{"formula": "Sr3In30As36Au4", "sg": "P4mm", "xc": "ML-r2SCAN+rVV10", "ε″ (interband, 5 eV)": 9.6}
{"formula": "Ba5In5Sb", "sg": "P-6m2", "xc": "ML-r2SCAN meta-GGA", "ε″ (interband, 5 eV)": 4.39}
{"formula": "Ir2LaAl", "sg": "I4/mmm", "xc": "ML-r2SCAN meta-GGA", "ε″ (interband, 5 eV)": 9.6}
{"formula": "B2C2Fe6RuY3", "sg": "P42/mcm", "xc": "ML-r2SCAN meta-GGA", "ε″ (interband, 5 eV)": 8.11}
{"formula": "S2Sc4SiTe", "sg": "P2/m", "xc": "ML-r2SCAN meta-GGA", "ε″ (interband, 5 eV)": 7.22}
{"formula": "Ir2Ni2PdTa", "sg": "R-3m", "xc": "ML-r2SCAN meta-GGA", "ε″ (interband, 5 eV)": 9.9}
{"formula": "Cu2P2Y", "sg": "P-3m1", "xc": "ML-r2SCAN meta-GGA", "ε″ (interband, 5 eV)": 8.7}
{"formula": "As5La6Se", "sg": "C2/m", "xc": "ML-r2SCAN+rVV10", "ε″ (interband, 5 eV)": 7.78}
{"formula": "AlTa2Zn4", "sg": "Cmmm", "xc": "ML-r2SCAN meta-GGA", "ε″ (interband, 5 eV)": 12.4}
{"formula": "Mg5NiPt6", "sg": "P2/m", "xc": "ML-r2SCAN meta-GGA", "ε″ (interband, 5 eV)": 5.51}
{"formula": "Ba4Pd2O", "sg": "I4/mmm", "xc": "ML-r2SCAN meta-GGA", "ε″ (interband, 5 eV)": 3.37}
{"formula": "AgBCo3Pt6", "sg": "R3m", "xc": "ML-r2SCAN meta-GGA", "ε″ (interband, 5 eV)": 6.23}